{"formula": "Cd4BeSe5", "sg": "P3m1, No. 156", "xc": "ML-r2SCAN meta-GGA", "elastic stiffness constant C13 [GPa]": 38}